Estimates from a network trained on simulations for real and hypothetical materials (not first-principles results).

non-crystalline Cu34Rh21Zr45 was studied in ML-DFT-r2SCAN (remark: a learned potential made the glass), where its mass density ρ_m equals 8.01 g/cm³.

Within ML-r2SCAN+rVV10, Hf0.67La0.28Al0.05OxNy glass (N/(N+O) = 0.36) (remark: a learned potential made the glass) is found to have a mass density ρ_m of 8.41 g/cm³.